Approximate values from a learned model (not simulated directly).

When monoclinic Cd₂I₃Cl [Cm, no. 8] is calculated with ML-r2SCAN+rVV10, the effective mass of electrons is 0.39 m_e. When NaCa7W7ReO32 [P-4] is calculated with ML-r2SCANh, the predicted band gap is 4.05 eV. When Ga-site Mg (Mg_Ga) in orthorhombic potassium sodium gallium arsenide (K₂NaGaAs₂) [Ibam, no. 72] (in the growth that favours it most) is calculated with ML-r2SCAN with HSE06 band edges (remark: further charges may be stable), the defect formation enthalpy with the Fermi energy at midgap is -0.01 eV. When a (1 0 1̄)-oriented surface of monoclinic copper nickel oxide (CuNiO₂) [C2/m, no. 12] is calculated with ML-r²SCAN, the E_vac − E_VBM is 4.89 eV. When vacancy-mediated O self-diffusion in orthorhombic Ni₃Te₂WO₁₂ [Cmcm, no. 63] (ion charge: -2, path: the easiest) is calculated with ML-HSE06 on a learned potential's paths, the diffusion barrier is 1.16 eV. We ran ML-r2SCAN+rVV10 on bilayer NaI(F₂O)₂ (remark: this method failed a lab check) and found that its work of adhesion is 0.295 J m-2. When RuB₂ on top of F-terminated diamond(111) is calculated with ML-r2SCAN with HSE06 band edges (remark: this method failed a lab check), the n-type Schottky barrier is 0.95 eV. We ran ML-HSE on the (001) surface of K3Tl2Ge5Se15 [P21] (from the bulk band edges) and found that its E_vac − E_VBM is 5.53 eV. We ran ML-r2SCAN+rVV10 on BaTe₂(101) on a ZnO(101̄0) substrate (remark: this method failed a lab check) and found that its interfacial work of separation is 0.96 J m-2. When a-Sc-Y-Si-O (cation ratio Sc:Y:Si = 77:15:8) is calculated with ML-r2SCAN+rVV10 (remark: a learned potential made the glass), the energy of formation from the elements is -3.73 eV atom⁻¹. When amorphous silicon magnesium aluminum oxide (Si₀.₄₈Mg₀.₃₃Al₀.₁₉O₁.₅₇₅) is calculated with ML-r²SCAN (remark: a learned potential made the glass), the predicted energy gap including band tails is 4.30 eV. When an orthorhombic Sr-Zn-Ga compound Sr₆Zn₅Ga(1 3 1) slab [Cmmm, no. 65] is calculated with ML-r²SCAN, the work function is 2.76 eV. We ran ML-r2SCAN+rVV10 on a-SiCaON (35.6 at.% Si, 4.8 at.% Ca, 26.8 at.% O and 32.8 at.% N) (remark: a learned potential made the glass) and found that its modulus of elasticity in tension is 152 GPa. We ran ML-HSE on monoclinic calcium beryllium tin fluoride (CaBeSnF₆) [P2₁, no. 4] and found that its predicted band gap is 5.83 eV. We ran an ML model of a dielectric-dependent hybrid + spin-orbit coupling on the Sr₀.₅Ba₀.₅TiO₃/PbTiO₃ heterojunction, pseudomorphic on PbSn₀.₅Ti₀.₅O₃(001) (remark: this method failed a lab check) and found that its hole barrier from Ba₀.₅Sr₀.₅TiO₃ into PbTiO₃ is -0.80 eV. When tetragonal strontium scandium telluride (SrSc₂Te₄) [I4̄2d, no. 122] is calculated with ML-r2SCAN and r2SCAN+rVV10, the static relative permittivity is 24.0. When a-AlCaON (36.8 at.% Al, 9.2 at.% Ca, 32.9 at.% O and 21 at.% N) is calculated with ML-r2SCAN+rVV10 (remark: a learned potential made the glass), the energy of formation from the elements is -2.47 eV atom⁻¹. When tetragonal BaIn₄Si₅GeRh₄ [I4̄, no. 82] is calculated with ML-HSE, the predicted band gap is 0.00 eV. When monoclinic Co-Ni-Ga compound CoNiGa₃ [P2/m, no. 10] is calculated with ML-r²SCAN, the formation energy from the elements is -0.27 eV atom⁻¹. We ran ML-r²SCAN on a-IGZO (Ga:In:Zn = 49:44:7) (remark: a learned potential made the glass) and found that its static dielectric constant is 13.8. When orthorhombic BiNdSrTe₅O₁₄ [Cmcm, no. 63] is calculated with ML-r²SCAN, the ε_∞ is 4.49. We ran ML-r2SCAN+rVV10 with HSE06 band edges on Te-site Fe (Fe_Te) in tetragonal barium telluride (BaTe₂) [I4/mcm, no. 140] (remark: further charges may be stable) and found that its charge-state transition level (0/-1) referenced to the VBM is 0.61 eV. We ran ML-HSE on RbKAgO(NO3) [P4] and found that its predicted band gap is 2.22 eV. We ran ML-r²SCAN on an orthorhombic Gd-Ni-Sn compound GdNiSn(2 0 1) slab [Pnma, no. 62] and found that its work function is 3.54 eV.